Properties predicted by machine learning for known or invented materials.

ML-r2SCAN meta-GGA gives Ga3CuSr [I4mm] an average sound speed v_avg of 2.81 km s⁻¹.
ML-r2SCAN meta-GGA gives Zr2MgN [R3m] an average sound speed v_avg of 3.80 km s⁻¹.
ML-r2SCAN+rVV10 predicts that Cs5AsP4S12 [P42/m] has an average sound speed v_avg of 1.75 km s⁻¹.
ML-r2SCAN meta-GGA gives PtIrY6Bi2 [Fm-3m] an average sound speed v_avg of 2.19 km s⁻¹.